Machine-learning estimates, not calculations

## P63/mmc Nb2GaC(0001) on Im-3m Nb(100)
surrogate r²SCAN+rVV10 results
work of separation: 4.23 J m⁻²